Estimated by a model fitted to DFT

With estimated r²SCAN+rVV10, we obtain for cubic PdCu3(111) with a fcc Pb(111) overlayer a work of separation of 2.1 J/m².
Calculations on rhombohedral MgPSe3(0001) with a hexagonal MoS2(0001) overlayer with estimated r²SCAN+rVV10 yield a work of separation of 0.27 J/m².
Calculations on orthorhombic Sr2PdO3(001) with a fcc Pd(100) overlayer with estimated r²SCAN+rVV10 (remark: this method failed a lab check: work of separation) yield a work of separation of 1.09 J/m².
Calculations on tetragonal PrSF(001) with an orthorhombic AlInN2(100) [wurtzite (11-20)] overlayer with estimated r²SCAN+rVV10 yield a work of separation of 1.92 J/m².